# Surrogate-model predictions for possibly hypothetical materials

Calculations on Ge solute in Pd at 550 K with ML-r²SCAN yield a Gibbs energy of GB segregation of -0.6 eV.

Calculations on Tc in Cu at 400 K with ML-r²SCAN yield a Gibbs energy of GB segregation of -0.3 eV.

Calculations on Br solute in Ti at 400 K with ML-r²SCAN yield a Gibbs energy of GB segregation of -0.6 eV.

With ML-r²SCAN, we obtain for Au solute in Al at 850 K a Gibbs energy of GB segregation of -0.4 eV.

Calculations on Si solute in hcp Co at 800 K with ML-r²SCAN yield a Gibbs energy of GB segregation of -0.2 eV.

With ML-r²SCAN, we obtain for Se in Ta at 700 K a Gibbs energy of GB segregation of -1.7 eV.

Calculations on Rh solute in Ti at 550 K with ML-r²SCAN yield a Gibbs energy of GB segregation of -0.5 eV.

With ML-r²SCAN, we obtain for Os solute in Pt at 650 K a Gibbs energy of GB segregation of 0.0 eV.

With ML-r²SCAN, we obtain for Mo solute in Co at 850 K a Gibbs energy of GB segregation of -0.3 eV.

With ML-r²SCAN, we obtain for C in hcp Co at 450 K a Gibbs energy of GB segregation of -0.6 eV.

With ML-r²SCAN, we obtain for Tl in Ir at 650 K a Gibbs energy of GB segregation of -1.1 eV.

Calculations on Mn in Cu at 450 K with ML-r²SCAN yield a Gibbs energy of GB segregation of -0.2 eV.

Calculations on Y solute in Cu at 850 K with ML-r²SCAN yield a Gibbs energy of GB segregation of -1.4 eV.

Calculations on F solute in hcp Co at 750 K with ML-r²SCAN yield a Gibbs energy of GB segregation of -1.1 eV.

Calculations on Bi in Pd at 500 K with ML-r²SCAN yield a Gibbs energy of GB segregation of -0.4 eV.

Calculations on Tc solute in Cu at 800 K with ML-r²SCAN yield a Gibbs energy of GB segregation of -0.3 eV.